- rhombohedral TlBiTe$_2$(01$\bar{1}$2) covered by cubic TiN(100): ML-r²SCAN+rVV10 with HSE06 band edges (remark: this method failed a lab check) electron barrier height -0.6 eV
- F$_4$LaRb in No. 123: ML-r2SCAN electron band mass 6 m_e
- F$_4$MnSn in No. 15: ML-r²SCAN+U m$_h$* 5 m_e
- TiN(110)/ML SnS$_2$: ML-r²SCAN+rVV10 with HSE06 band edges (remark: this method failed a lab check) electron barrier height 0.4 eV
- ClInO$_4$Sb$_2$ in No. 12, O on the Cl site (OCl): ML-r²SCAN+rVV10 with HSE06 band edges (remark: further charges may be stable) acceptor ionization energy (0/-1) 0.8 eV
- cubic SrS(100)/orthorhombic perovskite BaTiO$_3$(100) stack: ML-r²SCAN+rVV10 with HSE06 band edges band offset VBM(SrS) − VBM(BaTiO$_3$) 1.8 eV
- glassy Sc$_{0.67}$Sr$_{0.33}$O$_{1.335}$: ML-r2SCAN (remark: a learned potential made the glass) total dielectric constant (electronic + ionic) 17
- PdPb$_2$/Si(111) interface: ML-r²SCAN with HSE06 band edges (remark: this method failed a lab check) electron barrier height 0.7 eV